{"compound": "Sr3SmRhO6", "space_group": "R-3c", "system": "O migration by the vacancy mechanism, charge: -2, path: the easiest", "method": "ML-r2SCAN on a learned potential's paths", "migration barrier [eV]": 0.94}